Rough figures, taken from calculations and perturbed at random

| crystal | symmetry | case | functional | remark | result |
|---|---|---|---|---|---|
| 2H-molybdenum(IV) sulfide | P6₃/mmc, no. 194 | Mo-site Re neighboring S-site F | approximate HSE06 | - | (0/1+) thermodynamic transition level above the valence band edge 0.22 eV |
| α-aluminium oxide | R3̄c, no. 167 | Al-site Ca neighboring Al-site C | approximate HSE06 | - | (3-/2-) thermodynamic transition level above the valence band edge 6.32 eV |
| wurtzite gallium(III) nitride | - | N self-interstitial neighboring Ga-site B | approximate HSE06 | - | (0/1+) thermodynamic transition level above the valence band edge 1.96 eV |
| hexagonal boron nitride | - | N-on-B antisite defect neighboring a N-on-B antisite defect | approximate HSE06 | - | (1+/2+) thermodynamic transition level above the valence band edge 0.71 eV |
| monoclinic HZO | Pc, no. 7 | Hf-site Mg neighboring O-site C, ordered alloy | approximate HSE06 | - | (2-/1-) thermodynamic transition level above the valence band edge 3.62 eV |
| alpha-quartz SiO2 | P3221 | Hf on Si's site next to interstitial K | approximate HSE06 | the host may rearrange around Hf_Si–K_i(-1) | (1-/1+) thermodynamic transition level above the valence band edge 6.5 eV |
| monoclinic HfO2 | P21/c | Sc on Hf's site next to W on Hf's site | approximate HSE06 | - | (0/1+) thermodynamic transition level above the valence band edge 3.31 eV |
| hexagonal lanthanum(III) oxide | P3̄m1, no. 164 | O-site N neighboring O-site F | approximate HSE06 | the host may rearrange around F_O–N_O(+5); F_O–N_O(+5) may not be converged; F_O–N_O(+3) has rearranged away from the named sites; the host may rearrange around F_O–N_O(+3) | (3+/5+) thermodynamic transition level above the valence band edge 1.31 eV |
| 4H-silicon carbide | P6₃mc, no. 186 | C self-interstitial neighboring C-site S | approximate HSE06 | S_C–C_i(0) has rearranged away from the named sites | (0/1+) thermodynamic transition level above the valence band edge 0.51 eV |
| wurtzite AlN | P63mc | Be on Al's site next to a vacancy of N | approximate HSE06 | - | (1+/2+) thermodynamic transition level above the valence band edge 2.03 eV |
| c-indium sesquioxide | - | In-site Ti neighboring O-site C | approximate HSE06 | the host may rearrange around C_O–Ti_In(+5); C_O–Ti_In(+5) may not be converged | (2+/5+) thermodynamic transition level above the valence band edge 1.99 eV |
| zinc-blende gallium(III) arsenide | - | Ga vacancy neighboring Ga-site Sn | approximate HSE06 | Sn_Ga–v_Ga can rearrange into a lower defect | (2-/1-) thermodynamic transition level above the valence band edge 0.08 eV |
| rhombohedral LaAlO3 | R-3c | Mg on Al's site | approximate HSE06 | - | (0/1+) thermodynamic transition level above the valence band edge -0.15 eV |
| monoclinic gallia | - | O vacancy neighboring a Ga vacancy | approximate HSE06 | v_Ga–v_O can rearrange into a lower defect | (1-/0) thermodynamic transition level above the valence band edge 1.62 eV |
| diamond cubic silicon | - | substitutional S neighboring substitutional Au | approximate HSE06 | at or just beyond a band edge in HSE06 | (1+/2+) thermodynamic transition level above the valence band edge -0.53 eV |
| 2H-tungsten diselenide | - | W vacancy neighboring Se-site Cl | approximate HSE06 | - | (1-/0) thermodynamic transition level above the valence band edge 0.57 eV |
| hafnon (hafnium orthosilicate) | - | H interstitial neighboring a Hf vacancy | approximate HSE06 | the host may rearrange around v_Hf–H_i(+1) | (1-/1+) thermodynamic transition level above the valence band edge 1.45 eV |
| zinc-blende ZnSe | F-43m | Li on Zn's site next to a vacancy of Zn | approximate HSE06 | Li_Zn–v_Zn can rearrange into a lower defect | (2-/1-) thermodynamic transition level above the valence band edge 1.74 eV |
| cubic Sc2O3 | Ia-3 | Mg on Sc's site next to interstitial H | approximate HSE06 | - | (2-/0) thermodynamic transition level above the valence band edge 4.14 eV |
| monoclinic zirconium oxide | - | Zr-site Sr neighboring O-site F | approximate HSE06 | the host may rearrange around F_O–Sr_Zr(+2); the host may rearrange around F_O–Sr_Zr(+1) | (1+/2+) thermodynamic transition level above the valence band edge 0.14 eV |
| InGaZnO4 | P2/m | Mg on Zn's site next to interstitial O, an ordered alloy | approximate HSE06 | - | (1+/2+) thermodynamic transition level above the valence band edge 0.49 eV |
| cubic Y2O3 | Ia-3 | Si on Y's site next to Si on Y's site | approximate HSE06 | the host may rearrange around Si_Y–Si_Y(0) | (0/2+) thermodynamic transition level above the valence band edge 4.88 eV |